Properties predicted by machine learning for known or invented materials.

[ML-HSE06] ScAlTl2SnS5 (P21/m), Tl vacancy (remark: further charges may be stable): (0/-) level relative to the valence band maximum = 0.01 eV
[an ML model of the study of adsorption in HSE06 (starting from r²SCAN's structures)] TmGe2Sb2Rh2 (Pmn21), (101) face: E_ads(F) from HSE06 = -1.53 eV
[ML-r²SCAN+rVV10 with HSE06 band edges] TiW (110) [bcc (110)] contact on orthorhombic BaTiO3 (010) (remark: this method failed a lab check): ΦBn = 0.13 eV
[ML-r²SCAN+U] Ba9Ta2Mn3Nb4O27 (C2/c), at T = 300 K: lattice thermal conductivity κl in the absence of isotopic disorder = 2.20 W/m-K